Calculated results with some random noise added

{"compound": "o-HfO2", "space_group": "Pca21", "system": "first-neighbour pair formed by one F atom in place of a host O atom and N occupying one O site", "method": "approximate HSE06", "binding energy, neutral complex from neutral partners [eV]": 4.04}
{"compound": "wurtzite GaN", "space_group": "P63mc", "system": "Fe_Ga-In_Ga pair", "method": "approximate HSE06", "binding energy for E_F pinned at the valence band's top [eV]": 0.93}
{"compound": "Ta", "space_group": "Im-3m", "system": "Nb_Ta with a neighbouring V_Ta, bcc", "method": "approximate r2SCAN", "hopping barrier for long-range diffusion (in all three dimensions) [eV]": 0.59}
{"compound": "3C-SiC", "space_group": "F-43m", "system": "Al_Si-B_Si complex", "method": "approximate HSE06", "remark": "Al_Si(0) may not be converged", "binding energy of the complex formed via Al_Si(0) + B_Si(0) → Al_Si–B_Si(0) [eV]": 0.24}